# Neural-network predictions for real and hypothetical materials (not first-principles results)

Mo₃₈Sn₆₂ amorphous alloy was studied in ML-r2SCAN meta-GGA (remark: a learned potential made the glass; the modulus is about 15% above a fully relaxed glass's), where its Young's modulus of elasticity equals 70 GPa.

Sb₃SO₂F₃ (P2₁) was studied in ML-r2SCAN+rVV10, where its electron effective mass equals 1.1 m_e.

amorphous Ga54B46 oxynitride with 52% N was studied in ML-r2SCAN with HSE06's shift (remark: a learned potential made the glass; this method failed a lab check), where its estimated optical band gap Eg from the Tauc plot equals 3.7 eV.

Within ML-r2SCAN meta-GGA, a (001) slab of SrDyMgTaO₆ (P2₁) is found to have a specific surface energy of 1.4 J m-2.

a-As₁₆Sb₃₂Se₄₆Te₆ was studied in ML-r2SCAN+rVV10 (remark: a learned potential made the glass), where its ρ equals 5.2 g/cm³.

Cr (110)/Cu₂O (111) was studied in ML-r2SCAN+rVV10 with HSE06 band edges, where its Schottky barrier to the conduction band equals 0.8 eV.

β-Al0.5In0.25Ga1.25O3/β-Al1.25Ga0.75O3 on β-Al0.75In0.5Ga0.75O3(010) was studied in an ML model of a dielectric-dependent hybrid+SOC (remark: this method failed a lab check), where its conduction-band offset (β-Al₁.₂₅Ga₀.₇₅O₃ minus β-Al₀.₅In₀.₂₅Ga₁.₂₅O₃) equals 1.0 eV.

CuRh₂ (R-3m) was studied in ML-r2SCAN+rVV10, where its heat of formation equals 0.1 eV/atom.

Within an ML model of a dielectric-dependent hybrid+SOC, KTaO3/AgNbO3 on BaTiO3(001) (remark: this method failed a lab check) is found to have a valence-band offset (KTaO₃ minus AgNbO₃) of -0.9 eV.

Within ML-r2SCAN, quasi-harmonic to first order, Ni12HgOs6Au2 (Pm) is found to have a mean linear thermal expansion coefficient at 300 K from r2SCAN of 10 10⁻⁶/K.

CuAl₅Te₈ (C2) was studied in ML-r2SCAN+rVV10 (remark: without LO-TO splitting), where its highest-frequency Γ mode without LO–TO splitting equals 353 cm-1.

Cu₃Au (111)/NaCl (001) was studied in ML-r2SCAN+rVV10 (remark: this method failed a lab check), where its ideal work of separation equals 0.4 J m-2.